Properties predicted by machine learning for real and hypothetical materials (not simulated directly)

Be$_{2}$SnGeAs$_{4}$ (space group I$\bar{4}$, No. 82) (at 300 K) was studied in ML-DFT (r2SCAN), where its median MFP of heat-carrying phonons equals 283 nm.

Within ML-DFT (r2SCAN), YNbRh$_{2}$Bi$_{2}$ (space group Pmn2$_{1}$, No. 31) (at 300 K) is found to have a median MFP of heat-carrying phonons of 67 nm.

Within ML-r2SCAN+U, Sr3CoTaO7 (space group Aea2) (at 300 K) is found to have a median MFP of heat-carrying phonons of 15 nm.

Within ML-r2SCAN+U, CoTeO$_{4}$ (space group Pnma, No. 62) (at 300 K) is found to have a median MFP of heat-carrying phonons of 27 nm.

Within ML-r2SCAN+rVV10, SrZnOTe (space group P6$_{3}$mc, No. 186) (at 300 K) is found to have a median MFP of heat-carrying phonons of 22 nm.

InAsTe (space group Pnma, No. 62) (at 300 K) was studied in ML-DFT (r2SCAN), where its median MFP of heat-carrying phonons equals 46 nm.

VO(NO4) (space group Cc) (at 300 K) was studied in ML-DFT (r2SCAN), where its median MFP of heat-carrying phonons equals 10 nm.

Pt$_{2}$Al$_{2}$O$_{7}$ (space group Fd$\bar{3}$m, No. 227) (at 300 K) was studied in ML-DFT (r2SCAN), where its median MFP of heat-carrying phonons equals 137 nm.

Within ML-DFT (r2SCAN), BaCa$_{3}$Sc$_{2}$Ga$_{2}$O$_{10}$ (space group Imma, No. 74) (at 300 K) is found to have a median MFP of heat-carrying phonons of 28 nm.

Within ML-r2SCAN+rVV10, Zn$_{3}$Si$_{2}$SnSb$_{3}$P$_{3}$ (space group P1, No. 1) (at 300 K) is found to have a median MFP of heat-carrying phonons of 279 nm.

Na$_{3}$Y$_{3}$Bi$_{4}$Se$_{12}$ (space group P2$_{1}$, No. 4) (at 300 K) was studied in ML-r2SCAN+rVV10, where its median MFP of heat-carrying phonons equals 14 nm.

Bi2CoMnO6 (space group P21/c) (at 300 K) was studied in ML-r2SCAN+U, where its median MFP of heat-carrying phonons equals 17 nm.